Cs₃Mo₁₂O₃₆(AsO₄) in I23, No. 197 by ML-r2SCAN+U+rVV10 and HSE06 -> electronic part of the relative permittivity (εel) 3.8
Ca₂TaCo₆RhO₁₅ in P1̄, No. 2 by ML-r2SCANh -> electronic part of the relative permittivity (εel) 5.4
GdBi₃O₆ in C2, No. 5 by ML-HSE06 -> electronic part of the relative permittivity (εel) 4.9
Cs₂NaMg₂H₇ in I4/mmm, No. 139 by ML-r2SCAN -> electronic part of the relative permittivity (εel) 3.3
Mg₂ZnS₃ in Cmc2₁, No. 36 by ML-r2SCAN -> ion-clamped dielectric constant (r²SCAN) 4.2
AgFeW₄O₁₄ in I4, No. 79 by ML-HSE06 -> electronic part of the relative permittivity (εel) 4.3
Mg₂SeS in P4̄m2, No. 115 by ML-r2SCAN -> ion-clamped dielectric constant (r²SCAN) 4.0
Zn₂Ga₂O₅ in Imma, No. 74 by ML-r2SCAN -> ion-clamped dielectric constant (r²SCAN) 4.1
Zn₃Be₂S₅ in R3̄, No. 148 by ML-r2SCAN -> ion-clamped dielectric constant (r²SCAN) 5.2
BaCl₂ in Fm3̄m, No. 225 by ML-HSE06, on the structure from r2SCAN+rVV10 -> ion-clamped dielectric constant from the HSE06 hybrid functional 2.8
Ac₂MgHfO₆ in P2₁/c, No. 14 by ML-r2SCAN -> electronic part of the relative permittivity (εel) 4.3
CsMn4Zn6F23 in P212121 by ML-r2SCAN+U and HSE06 -> electronic part of the relative permittivity (εel) 2.4
Na5Mn2InF12 in P-1 by ML-HSE06, on the structure from r2SCAN+U -> electronic part of the relative permittivity (εel) 2.0
Ag(O2)F in C2221 by ML-r2SCAN and HSE06 -> electronic part of the relative permittivity (εel) 3.4
Na₂ThAs₂ in P3̄m1, No. 164 by ML-HSE06, on the structure from r2SCANh -> ion-clamped dielectric constant from the HSE06 hybrid functional 8
BaNdZn₃GaO₇ in P6₃mc, No. 186 by ML-HSE06 -> electronic part of the relative permittivity (εel) 3.6
Zn₂Bi₈Te₇S₇ in P2₁2₁2, No. 18 by ML-r2SCAN -> ion-clamped dielectric constant (r²SCAN) 16
SmInO₃ in Pnma, No. 62 by ML-r2SCAN -> ion-clamped dielectric constant (r²SCAN) 4.4
RbAg₂PSe₃S in P1̄, No. 2 by ML-HSE06 -> electronic part of the relative permittivity (εel) 5.4
Na₂H₂Se in C2/c, No. 15 by ML-r2SCAN and r2SCAN+rVV10 -> electronic part of the relative permittivity (εel) 3.3
Cs₄U₂BiB₃O₁₄ in C2/c, No. 15 by ML-HSE06 -> electronic part of the relative permittivity (εel) 3.2
ZnGaCrTeSe₃ in P1, No. 1 by ML-HSE06 -> electronic part of the relative permittivity (εel) 8
Sr3Lu2Sc2TiO11 in P21 by ML-r2SCAN -> electronic part of the relative permittivity (εel) 4.4
GeTe₂ in Fdd2, No. 43 by ML-r2SCAN and r2SCAN+rVV10 -> electronic part of the relative permittivity (εel) 9
KZnHP₂O₇ in P1̄, No. 2 by ML-r2SCAN -> electronic part of the relative permittivity (εel) 2.5
BiAlCrO₆ in P4₂nm, No. 102 by ML-r2SCAN -> ion-clamped dielectric constant (r²SCAN) 7.1
CaGeSeO₆ in P3̄1c, No. 163 by ML-r2SCAN -> electronic part of the relative permittivity (εel) 3.4
Rb₂InBr₃ in P3̄1m, No. 162 by ML-r2SCAN and r2SCAN+rVV10 -> electronic part of the relative permittivity (εel) 3.1
Ca₅Ag₂PtO₉ in P4̄, No. 81 by ML-r2SCAN -> ion-clamped dielectric constant (r²SCAN) 7.1
MgBeSi₄CO₁₂ in P1̄, No. 2 by ML-r2SCAN -> electronic part of the relative permittivity (εel) 2.4
Tb₂Hf₂O₅Se₂ in I4/mmm, No. 139 by ML-r2SCAN -> electronic part of the relative permittivity (εel) 5.2
Al2Hf2O7 in C2/c by ML-HSE06 -> electronic part of the relative permittivity (εel) 3.1